A fitted model's guesses for real and hypothetical materials

Calculations on MnSi4SnAs10Ru2 in Cmmm with ML-r2SCAN+rVV10 yield a DOS at EF of 0.15 per eV per atom. Calculations on Ce2Pt3CuSn4 in No. 115 with ML-DFT-r2SCAN yield a DOS at EF of 0.51 per eV per atom. Calculations on ZrRhZn4 in No. 191 with ML-DFT-r2SCAN yield a DOS at EF of 0.43 per eV per atom. Calculations on Sr6TaO8 in Fm-3m with ML-DFT-r2SCAN yield a DOS at EF of 0.17 per eV per atom. Calculations on CaBi3Ir4As14 in No. 5 with ML-DFT-r2SCAN yield a DOS at EF of 0.30 per eV per atom. Calculations on Sr2AgGa3 in No. 69 with ML-DFT-r2SCAN yield a DOS at EF of 0.48 per eV per atom. Calculations on La2Pt4Cu3 in No. 64 with ML-DFT-r2SCAN yield a DOS at EF of 0.33 per eV per atom. With ML-DFT-r2SCAN, we obtain for BaFe3Si4PtN4 in No. 8 a DOS at EF of 0.15 per eV per atom. With ML-DFT-r2SCAN, we obtain for Mg8Zn4Ga2Ag3Au in No. 2 a DOS at EF of 0.27 per eV per atom. Calculations on Sc2Nb3Bi2 in No. 12 with ML-DFT-r2SCAN yield a DOS at EF of 0.70 per eV per atom. With ML-DFT-r2SCAN, we obtain for Sr4Ta5Ni13Pd3 in No. 194 a DOS at EF of 0.59 per eV per atom. With ML-DFT-r2SCAN, we obtain for Ba2MnZr2 in No. 25 a DOS at EF of 0.9 per eV per atom. With ML-r2SCAN+rVV10, we obtain for Rb3MgU3MnS9 in C2/m a DOS at EF of 0.22 per eV per atom. Calculations on NiRhCuPt in No. 47 with ML-DFT-r2SCAN yield a DOS at EF of 0.8 per eV per atom. With ML-DFT-r2SCAN, we obtain for La3Cr2 in No. 167 a DOS at EF of 0.8 per eV per atom. Calculations on Sm6NbO12 in No. 148 with ML-DFT-r2SCAN yield a DOS at EF of 0.45 per eV per atom. With ML-DFT-r2SCAN, we obtain for Au2Pd3NiAl4 in No. 115 a DOS at EF of 0.36 per eV per atom. Calculations on Nb3VSn2Ge2 in No. 10 with ML-DFT-r2SCAN yield a DOS at EF of 0.49 per eV per atom. Calculations on Ca4LaZn5 in No. 123 with ML-DFT-r2SCAN yield a DOS at EF of 0.65 per eV per atom. Calculations on Sn2CuN in Cmcm with ML-DFT-r2SCAN yield a DOS at EF of 0.21 per eV per atom. Calculations on Sr5ScGa10Ge4 in No. 63 with ML-DFT-r2SCAN yield a DOS at EF of 0.28 per eV per atom. With ML-DFT-r2SCAN, we obtain for TiRu2Al in No. 123 a DOS at EF of 0.54 per eV per atom. Calculations on Rh3PdAg4 in P4/mmm with ML-DFT-r2SCAN yield a DOS at EF of 0.8 per eV per atom. With ML-DFT-r2SCAN, we obtain for CaCo4Si2Ir8Pt6 in No. 129 a DOS at EF of 0.67 per eV per atom. With ML-DFT-r2SCAN, we obtain for Ti3Ni7Ge4 in C2/m a DOS at EF of 0.66 per eV per atom. With ML-DFT-r2SCAN, we obtain for ZrNiRhIn in Pmmm a DOS at EF of 0.37 per eV per atom. With ML-DFT-r2SCAN, we obtain for Nb5V2Mo4 in C2/m a DOS at EF of 0.9 per eV per atom. With ML-DFT-r2SCAN, we obtain for YbMg12ScIn3 in No. 38 a DOS at EF of 0.47 per eV per atom. Calculations on AlFeCu9Rh2 in P-3 with ML-DFT-r2SCAN yield a DOS at EF of 0.40 per eV per atom. With ML-DFT-r2SCAN, we obtain for Co10GeC3 in Im-3 a DOS at EF of 0.67 per eV per atom. Calculations on CaSePo4 in Cmcm with ML-DFT-r2SCAN yield a DOS at EF of 0.31 per eV per atom. With ML-DFT-r2SCAN, we obtain for Sc12Co5Cu in No. 71 a DOS at EF of 0.8 per eV per atom.